Properties predicted by machine learning for real and hypothetical materials (not simulated directly)

At the ML-r2SCAN level, the (010) surface of Hf2ZrPtAu2Sn3 (space group Amm2) shows a work function Φ of 4.34 eV.
According to ML-r2SCAN+rVV10 with HSE06 band edges, Immm Ti3B4(001) on P212121 BeO2H2(011) (remark: this method failed a lab check) has a Schottky barrier Φn of 1.57 eV.
According to ML-r2SCAN+rVV10, CdAl2SnAs4 (space group #82) has a formation energy of -0.37 eV/atom.
At the ML-r2SCAN+rVV10 level, Ti3Ru2Se8S (space group #1) (temperature: 300) shows a mean κ_lat at 300 K with no phonon–isotope scattering (r2SCAN phonon BTE) of 5.4 W m⁻¹ K⁻¹.
According to ML-r2SCAN, Hf0.49In0.28Si0.16Al0.07O1.825 glass (remark: a learned potential made the glass) has a DC dielectric constant of 14.6.
According to an ML model of a learned potential, a-(SiO2)0.82(La2O3)0.055(MgO)0.087(Al2O3)0.038 has a ρ_mass of 2.71 g/cm3.
According to ML-r2SCAN+rVV10, S50Se3Si29Te18 glass (remark: a learned potential made the glass) has a mass density ρm of 2.69 g/cm3.
According to ML-r2SCAN, the Na4Ge23(10-10) surface (space group #175) has a surface energy σ of 0.73 J m-2.
At the ML-r2SCAN+rVV10 level, P-3m1 Ba3MgNb2O9(0001) on I4/mcm Mo5Si3(100) (remark: this method failed a lab check) shows a work of separation of 1.87 J m-2.
At the ML-r2SCAN+rVV10 level, the GePBr(110) surface (space group #58) shows a surface energy σ of 0.16 J m-2.
At the ML-r2SCAN level, AlRhZrO5 (space group Cc) shows a high-frequency dielectric constant of 5.47.
According to ML-r2SCAN, CaAu5In (space group I-4m2) has a formation energy of -0.46 eV/atom.